Approximate values: calculated results with some random noise added.

For Si migration by the vacancy mechanism in GaN (P63mc, wurtzite, on Ga's site, paired with a vacancy of Ga, charge -2), we find the approximate DFT (r2SCAN) upper bound on the 3D migration barrier to be 3.96 eV.
The predicted upper bound on the 3D migration barrier for Zr diffusing interstitially in YOF (R3̄m, rhombohedral, doubly positive, unpaired electrons: 2) (remark: In r2SCAN the search met a form with two or more host atoms on other elements' sites, 4.4 eV under the path's top; If the spin changes on the way, to 0 unpaired electrons, the barrier in r2SCAN could be as low as 4.44 eV; If the spin changes on the way, to 0 unpaired electrons, the barrier in HSE06 could be as low as 4.43 eV), using approximate DFT (r2SCAN), is 4.33 eV.
The upper bound on the 3D migration barrier that approximate DFT (r2SCAN) assigns to Cl migration by the vacancy mechanism in SnO (P4/nmm, tetragonal, on O's site, paired with a vacancy of O, charge +3) (remark: The lowest form's or the saddle's largest moves, in the smaller cell and then in HSE06, add up to over 0.8 Å, so HSE06's value is less sure) is 3.38 eV.
Turning to K diffusing interstitially in aluminum nitride (AlN) (singly positive) (remark: r2SCAN's barrier changed by +0.34 eV from the smaller supercell to the larger, so it may not be converged in the cell's size), the approximate DFT (r2SCAN) upper bound on the 3D migration barrier amounts to 2.4 eV.
As for Zr-vacancy-assisted migration of Zr-site Sn in zirconium oxide (ZrO₂) (P2₁/c, monoclinic, net charge -4), the upper bound on the 3D migration barrier with approximate DFT (r2SCAN) comes out at about 3.29 eV.
Approximate DFT (r2SCAN) upper bound on the 3D migration barrier for Cu diffusing interstitially in HfSiO₄ (I4₁/amd, zircon-type, singly positive): 2.7 eV.
As for Ti-vacancy-assisted migration of Ti-site Ga in titanium oxide (TiO₂) (I4₁/amd, anatase, net charge -5) (remark: The guest and the vacancy have formal charges of one sign, so they may repel, and be kept together only by the definition), the upper-bound migration energy Em parallel to the (1 0 1̄) plane with approximate DFT (r2SCAN) comes out at 2.0 eV.
In the approximate DFT (r2SCAN) description of Au diffusing interstitially in beryllium oxide (BeO) (P6₃mc, wurtzite, singly positive), the upper bound on the 3D migration barrier is 1.18 eV.
As for Al-vacancy-assisted migration of Al-site Sn in aluminum oxide (Al₂O₃) (R3̄c, corundum, doubly negative) (remark: 1 of the search's elastic bands or relaxations gave no result, which could hide a lower path), the upper bound on the 3D migration barrier with approximate DFT (r2SCAN) comes out at about 2.93 eV.
What does approximate DFT (r2SCAN) give for the upper bound on the 3D migration barrier of Ru diffusing interstitially in ZrSiO₄ (I4₁/amd, zircon-type, singly positive, unpaired electrons: 1) (remark: If the spin changes on the way, to 3 unpaired electrons, the barrier in r2SCAN could be as low as 1.00 eV; If the spin changes on the way, to 3 unpaired electrons, the barrier in HSE06 could be as low as 1.02 eV)? 3.2 eV.
For reference, the approximate DFT (r2SCAN) upper bound on the 3D migration barrier for Y-vacancy-assisted migration of Y-site Fe in YOF (R3̄m, rhombohedral, triply negative, unpaired electrons: 5) is about 3.48 eV.
The approximate DFT (r2SCAN) result for the upper bound on the 3D migration barrier of Pd diffusing interstitially in hafnium oxide (HfO₂) (P2₁/c, monoclinic, net charge 0) is about 2.5 eV.
The short answer is that the approximate DFT (r2SCAN) upper-bound migration energy Em parallel to the (0 1 0) plane for W diffusing interstitially in ordered Hf₀.₅Zr₀.₅O₂ (Pc, ordered ferroelectric, net charge +6) (remark: r2SCAN's barrier changed by -1.08 eV from the smaller supercell to the larger, so it may not be converged in the cell's size; In r2SCAN a form with the displaced host atom further from the guest, or the host further rearranged, lies up to 0.8 eV below the lowest compact form; The r2SCAN search in 96 sites also met a path whose top is at only about 2.0 eV) is 3.04 eV.
If you need the upper bound on the 3D migration barrier for La migration by the interstitial mechanism in GaN (P63mc, wurtzite, charge +3) (remark: In r2SCAN a form with the displaced host atom further from the guest, or the host further rearranged, lies up to 0.8 eV below the lowest compact form), approximate DFT (r2SCAN) gives 1.7 eV.
Entry for Cu diffusing interstitially in ordered Hf₀.₅Zr₀.₅O₂ (Pc, ordered ferroelectric, doubly positive, unpaired electrons: 1): approximate DFT (r2SCAN) upper bound on the 3D migration barrier = 3.56 eV.
Approximate DFT (r2SCAN) upper-bound migration energy Em parallel to the (0 0 1) plane for W diffusing interstitially in indium gallium zinc oxide (InGaZnO₄) (P2/m, ordered crystalline, net charge +4) (remark: In r2SCAN a form with the displaced host atom further from the guest, or the host further rearranged, lies up to 0.8 eV below the lowest compact form): 1.81 eV.
The approximate DFT (r2SCAN) value of the upper bound on the 3D migration barrier for Hf diffusing interstitially in aluminum oxide (Al₂O₃) (C2/m, θ-phase, doubly positive) (remark: r2SCAN's barrier changed by +0.30 eV from the smaller supercell to the larger, so it may not be converged in the cell's size) is about 2.64 eV.
The predicted upper bound on the 3D migration barrier for As diffusing interstitially in GeO₂ (P4₂/mnm, rutile, triply positive), using approximate DFT (r2SCAN), is about 2.11 eV.
